Estimates from a network trained on simulations for materials that may not exist:

- ScPd2Pt5 (I4/mmm, no. 139): ML-r²SCAN interband imaginary permittivity ε″ at 0.5 eV 109